In2NbHf3 (space group Cmmm, No. 65)
functional: ML-r2SCAN
imaginary part of the interband dielectric function at 5 eV: 9.8

AgGa4Se (space group Cmcm, No. 63)
functional: ML-r2SCAN+rVV10
imaginary part of the interband dielectric function at 5 eV: 4.91

Ra4I5Cl (space group C2/m, No. 12)
functional: ML-r2SCAN+rVV10
imaginary part of the interband dielectric function at 5 eV: 1.59

Nb3In2Sc3Si (space group P-62m, No. 189)
functional: ML-r2SCAN
imaginary part of the interband dielectric function at 5 eV: 7.94

CsPd2Rh2O8 (space group P21/m)
functional: ML-r2SCAN
imaginary part of the interband dielectric function at 5 eV: 4.63

Co2ScB2 (space group I41/a, No. 88)
functional: ML-r2SCAN
imaginary part of the interband dielectric function at 5 eV: 8.47

Ag6LuO8I (space group Fm-3m, No. 225)
functional: ML-r2SCAN
imaginary part of the interband dielectric function at 5 eV: 3.19

IrTe5 (space group C2/m, No. 12)
functional: ML-r2SCAN+rVV10
imaginary part of the interband dielectric function at 5 eV: 5.02

AuRh2Ba6 (space group C2/m, No. 12)
functional: ML-r2SCAN
imaginary part of the interband dielectric function at 5 eV: 2.77

Pt2MgSr2 (space group Immm, No. 71)
functional: ML-r2SCAN
imaginary part of the interband dielectric function at 5 eV: 4.56

GaCu2SrSe4 (space group I-42m, No. 121)
functional: ML-r2SCAN
imaginary part of the interband dielectric function at 5 eV: 7.67

Sc9Cr3Ge16Au8 (space group P2/m, No. 10)
functional: ML-r2SCAN
imaginary part of the interband dielectric function at 5 eV: 8.7

AlPt2Sc2 (space group C2/c, No. 15)
functional: ML-r2SCAN
imaginary part of the interband dielectric function at 5 eV: 9.5

Ga5RhNi3 (space group Amm2, No. 38)
functional: ML-r2SCAN
imaginary part of the interband dielectric function at 5 eV: 11.6

Pt2Cu2Pd2ZrHf (space group P-4m2, No. 115)
functional: ML-r2SCAN
imaginary part of the interband dielectric function at 5 eV: 10.9

InRh3La2Si4 (space group P-4m2, No. 115)
functional: ML-r2SCAN
imaginary part of the interband dielectric function at 5 eV: 8.9

Os2YB2 (space group Fddd, No. 70)
functional: ML-r2SCAN
imaginary part of the interband dielectric function at 5 eV: 9.0

Sr20Cd5Pd42Rh7 (space group Amm2)
functional: ML-r2SCAN
imaginary part of the interband dielectric function at 5 eV: 4.51

BeIr5Sc2B2 (space group P4/mbm, No. 127)
functional: ML-r2SCAN
imaginary part of the interband dielectric function at 5 eV: 12.9

Al3AuPtNiHo3 (space group P-6, No. 174)
functional: ML-r2SCAN
imaginary part of the interband dielectric function at 5 eV: 7.37

RuNiTi2 (space group P4/mmm, No. 123)
functional: ML-r2SCAN
imaginary part of the interband dielectric function at 5 eV: 12.3

Hf4GeS2 (space group Cmcm, No. 63)
functional: ML-r2SCAN
imaginary part of the interband dielectric function at 5 eV: 8.12

InCu2 (space group Pnma)
functional: ML-r2SCAN
imaginary part of the interband dielectric function at 5 eV: 5.79

Zr3Al2Zn3 (space group P-62m)
functional: ML-r2SCAN
imaginary part of the interband dielectric function at 5 eV: 10.1